Predictions of a model fitted to DFT for possibly hypothetical materials:

ML-r2SCAN+rVV10 run on amorphous Si61Y28Sr11 oxide (remark: a learned potential made the glass) finished: Young's modulus = 78 GPa
ML-DFT-r2SCAN run on amorphous Ni48Al21W31 (remark: a learned potential made the glass; the modulus is about 15% above a fully relaxed glass's) finished: Young's modulus = 165 GPa
ML-r2SCAN+rVV10 run on a-Si-Ti-Al-B-O (cation ratio Si:Ti:Al:B = 60:22:11:7) (remark: a learned potential made the glass) finished: Young's modulus = 65 GPa
ML-r2SCAN+rVV10 run on amorphous Zr51Sc49 oxide (remark: a learned potential made the glass) finished: Young's modulus = 141 GPa
ML-r2SCAN+rVV10 run on amorphous titanium-silicon-nitrogen (19 at.% Ti, 53 at.% Si and 28 at.% N, 2.576 g/cm3) (remark: a learned potential made the glass) finished: Young's modulus = 160 GPa
ML-r2SCAN+rVV10 run on amorphous Ti-doped B2O3 (9 cation % Ti) (remark: a learned potential made the glass) finished: Young's modulus = 36.3 GPa
ML-r2SCAN+rVV10 run on amorphous Ga64Na36 oxide (remark: a learned potential made the glass) finished: Young's modulus = 72 GPa
ML-r2SCAN+rVV10 run on amorphous La61Si30Hf9 oxynitride with 14% N (remark: a learned potential made the glass) finished: Young's modulus = 86 GPa
ML-DFT-r2SCAN run on cobalt-zirconium-nickel amorphous alloy (65 at.% Co, 31 at.% Zr and 4 at.% Ni) (remark: a learned potential made the glass; the modulus is about 15% above a fully relaxed glass's) finished: Young's modulus = 118 GPa
ML-r2SCAN+rVV10 run on a-Pb-Ta-Te-Zr-O (cation ratio Pb:Ta:Te:Zr = 44:42:9:5) (remark: a learned potential made the glass) finished: Young's modulus = 48.9 GPa
ML-DFT-r2SCAN run on iron-cobalt-silicon-phosphorus amorphous alloy (77 at.% Fe, 5 at.% Co, 6 at.% Si and 12 at.% P) (remark: a learned potential made the glass; the modulus is about 15% above a fully relaxed glass's) finished: Young's modulus = 150 GPa
ML-r2SCAN+rVV10 run on a-Ge-Ti-Te-Nb-O (cation ratio Ge:Ti:Te:Nb = 35:29:19:17) (remark: a learned potential made the glass) finished: Young's modulus = 66 GPa